Estimates from a network trained on simulations for possibly hypothetical materials.

Task: estimate the ML-r²SCAN result for Sc2AgZn in Fm-3m.
Answer: plasmonic quality −ε1/ε2 at 633 nm 0.1

Task: estimate the ML-r²SCAN result for ScPd3Al2 in P4/mmm.
Answer: plasmonic quality −ε1/ε2 at 633 nm 0.8

Task: estimate the ML-r²SCAN result for Co4Au3Ga2 in C2/m.
Answer: plasmonic quality −ε1/ε2 at 633 nm 0.3

Task: estimate the ML-r²SCAN result for La2PtCu in Amm2.
Answer: plasmonic quality −ε1/ε2 at 633 nm 0.3